Predictions of a model fitted to DFT for real and hypothetical materials (not first-principles results).

When cubic Rb3IrH6 in Fm-3m is calculated with ML-r²SCAN, the conduction-band effective mass is 0.67 mₑ.
When rhombohedral Zn15Hf16OsO48 in R3 is calculated with ML-r²SCAN, the conduction-band effective mass is 0.54 mₑ.